compound & space group & case & theory & defect formation energy [eV] \\
\hline
NiTh(BO3)2 & R-3 & neutral O vacancy, O-rich & ML-r²SCAN+U & 6.73 \\
CaIn$_{3}$Se$_{4}$ & P-1, No. 2 & neutral missing Se atom, Se-rich & ML-DFT (r2SCAN) & 2.17 \\
titanium disilicide & P6$_{2}$22, No. 180 & neutral missing Ti atom, Ti-rich & ML-DFT (r2SCAN) & 3.97 \\
ScCoSi$_{3}$ & I4mm, No. 107 & neutral missing Sc atom, Sc-rich & ML-DFT (r2SCAN) & 3.49 \\
Bi$_{4}$BeTe$_{7}$ & P-3m1, No. 164 & neutral missing Te atom, Te-rich & ML-r²SCAN+rVV10 & 1.58 \\
Sr$_{2}$YbCu$_{2}$O$_{4}$Cl$_{2}$ & I4/mmm, No. 139 & neutral missing Cl atom, Cl-rich & ML-DFT (r2SCAN) & 3.95 \\
Ag7Nb8O24 & P2 & neutral O vacancy, O-rich & ML-DFT (r2SCAN) & 0.78 \\
La$_{5}$Bi$_{4}$S & Immm, No. 71 & neutral missing La atom, La-rich & ML-DFT (r2SCAN) & 3.19 \\